{"formula": "CuSO3", "sg": "P21/m", "case": "Li interstitial", "xc": "ML-r2SCAN+rVV10 with HSE06 band edges", "remark": "further charges may be stable", "E(+/0) - E_VBM [eV]": 2.46}
{"formula": "WB2 in contact with ZnTe(001)", "xc": "ML-r2SCAN with HSE06 band edges", "remark": "this method failed a lab check", "electron injection barrier [eV]": 1.18}